| Formula | Method | Specific interface energy γi [J/m^2] |
|---|---|---|
| Si(110) with a Ni3Sb overlayer | ML-r2SCAN meta-GGA | -0.3 |